Machine-learning estimates, not calculations

We ran surrogate r2SCAN on Be migration by the interstitial mechanism in GaP (F-43m) (zinc-blende, charge 0) and found that its migration barrier is 0.85 eV.
When interstitial Mo diffusion in 4H-CSi (4+ charge state) is calculated with surrogate r2SCAN, the migration barrier is 2.68 eV.